Estimates for ideal, clean interfaces

rhombohedral KLaO2(10-14)/c-BN(110) interface by ML-predicted r²SCAN+rVV10 -> ideal work of separation 1.4 J m-2
Ta-terminated tungsten carbide-structured TaN(10−12)/TiAl(101) interface by ML-predicted r²SCAN+rVV10 (remark: this method has passed no lab check, and failed one on pairs that react) -> ideal work of separation 3.6 J m-2
CrB-type NiB(010)/cubic CoSi2(110) interface by ML-predicted r²SCAN+rVV10 -> ideal work of separation 3.3 J m-2
orthorhombic Pt3Ge2(001)/orthorhombic Cu2SnTe3(101) interface by ML-predicted r²SCAN+rVV10 -> ideal work of separation 1.1 J m-2
L12 ThRh3(100)/cubic Ge(100) interface by ML-predicted r²SCAN+rVV10 (remark: this method failed a lab check: work of separation) -> ideal work of separation 4.7 J m-2
Pnnm PtGe2(110) on Pm-3m ThRh3(100) by ML-predicted r²SCAN+rVV10 -> ideal work of separation 4.3 J m-2
orthorhombic Mo2C(111)/hexagonal TaB2(10-12) interface by ML-predicted r²SCAN+rVV10 -> ideal work of separation 4.7 J m-2
hexagonal NbN(10-10)/tetragonal V3B2(110) interface by ML-predicted r²SCAN+rVV10 -> ideal work of separation 4.3 J m-2